At the ML-DFT (r2SCAN) level, a neutral Ti monovacancy in Ti3MoIr2 (space group Cmmm) (Ti-rich) shows a defect formation enthalpy ΔH_f of 3.7 eV. According to ML-r2SCAN+rVV10, 1L WSSe (Se side down) contacted by Zn(0001) has an unrelaxed work of adhesion of 0.4 J/m². At the ML-r2SCAN+rVV10 level, amorphous Sn0.16As0.23Te0.61 (remark: a learned potential made the glass) shows an E_form of 0.0 eV atom⁻¹. At the ML-r2SCAN+rVV10 level, Ru-terminated RuSi(111) covered by Cd(0001) (remark: this method failed a lab check) shows an ideal work of separation of 1.9 J/m². According to ML-r2SCAN+rVV10, a film of cubic PbS(100) on orthorhombic Na2S5(110) (remark: this method failed a lab check) has an ideal work of separation of 0.3 J/m². At the ML-r2SCAN+rVV10 with HSE06 band edges level, hexagonal MoS2(0001) covered by cubic Ag2O(110) shows a valence band offset (film relative to the substrate) of 0.4 eV. According to ML-r2SCAN+rVV10, amorphous Si93O7 at 2.432 g/cm³ (remark: a learned potential made the glass) has a Young's modulus (Y) of 119 GPa. According to ML-HSE06+SOC, Hg0.0625Mg0.9375Se0.625Te0.375/GaSb, pseudomorphic on InAs(001) (remark: this method failed a lab check) has a conduction band offset (second layer relative to the first layer) of -0.2 eV. According to ML-r2SCAN+rVV10, a film of rhombohedral Bi2Te2Se(0001) on cubic Lu2O3(110) (remark: this method failed a lab check) has an ideal work of separation of 0.4 J/m². At the ML-r2SCAN+U level, a neutral O monovacancy in Cd3Al2Si3O12 garnet (O-rich) shows a defect formation enthalpy ΔH_f of 5.9 eV. At the ML-r2SCAN on a learned potential's paths level, W migration by the vacancy mechanism in W (space group Im-3m) (path: the easiest) shows an activation barrier for hopping of 2.1 eV. According to ML-r2SCAN and r2SCAN+rVV10, InAlTe3 (space group Cc) has a high-frequency dielectric constant of 8.